ML-r²SCAN gives ScHf3C4 (space group Cmmm, orthorhombic) a cohesive energy Ec of 7.61 eV/atom.
ML-r²SCAN gives TlMgVO4 (space group Pnma, orthorhombic) a cohesive energy Ec of 5.18 eV/atom.
ML-r2SCAN+rVV10 gives Sr2BaAl2As4 (space group C2/m, monoclinic) a cohesive energy Ec of 3.98 eV/atom.
ML-r2SCAN+rVV10 predicts that Al3SbAs2 (space group I-4m2, tetragonal) has a cohesive energy Ec of 3.82 eV/atom.
ML-r²SCAN predicts that LiMnAl2 (space group Fm-3m, cubic) has a cohesive energy Ec of 3.12 eV/atom.
ML-r²SCAN predicts that La8PtAl2 (space group C2/m, monoclinic) has a cohesive energy Ec of 4.46 eV/atom.
ML-r²SCAN predicts that Ag3AuO2 (space group I4132, cubic) has a cohesive energy Ec of 3.12 eV/atom.
ML-r²SCAN predicts that Cs4Ca(CN2)3 (space group Im-3m, cubic) has a cohesive energy Ec of 4.66 eV/atom.
ML-r2SCAN+rVV10 predicts that Ba2InSbAsS6 (space group Pmma, orthorhombic) has a cohesive energy Ec of 4.03 eV/atom.
ML-r2SCAN+rVV10 gives Ti7VTe8 (space group P4/nmm, tetragonal) a cohesive energy Ec of 4.47 eV/atom.
ML-r2SCAN+rVV10 gives PrNb3Te3 (space group P21/m) a cohesive energy Ec of 5.40 eV/atom.
ML-r²SCAN gives LaMgCo4Ni4B7 (space group P4/mmm, tetragonal) a cohesive energy Ec of 5.43 eV/atom.
ML-r²SCAN gives In2Sn2MoPd (space group P-4m2, tetragonal) a cohesive energy Ec of 3.59 eV/atom.
ML-r²SCAN predicts that Sc6NiW (space group I4/mmm, tetragonal) has a cohesive energy Ec of 4.59 eV/atom.
ML-r2SCAN+rVV10 predicts that BiS2 (space group C2/m, monoclinic) has a cohesive energy Ec of 3.30 eV/atom.
ML-r2SCAN+rVV10 predicts that Sc3Ti2O7 (space group Cmc21, orthorhombic) has a cohesive energy Ec of 7.07 eV/atom.
ML-r2SCAN+rVV10 gives Si34H22F4 (space group P-1, triclinic) a cohesive energy Ec of 3.86 eV/atom.
ML-r2SCAN+rVV10 gives Zn2Al2PN5 (space group Pmmn, orthorhombic) a cohesive energy Ec of 4.81 eV/atom.
ML-r²SCAN predicts that Ba3La3Ni8Sn8 (space group Pm, monoclinic) has a cohesive energy Ec of 4.22 eV/atom.
ML-r²SCAN gives SrZn3In4 (space group P4/mmm) a cohesive energy Ec of 2.20 eV/atom.
ML-r²SCAN gives ScNi5Al2 (space group I4/mmm, tetragonal) a cohesive energy Ec of 4.83 eV/atom.
ML-r2SCAN+rVV10 predicts that RbAsSe2 (space group Cc, monoclinic) has a cohesive energy Ec of 3.02 eV/atom.
ML-r2SCAN+rVV10 gives H2BrCl2 (space group C2/c, monoclinic) a cohesive energy Ec of 2.17 eV/atom.
ML-r²SCAN predicts that Tb3InSe6 (space group Pnnm, orthorhombic) has a cohesive energy Ec of 4.84 eV/atom.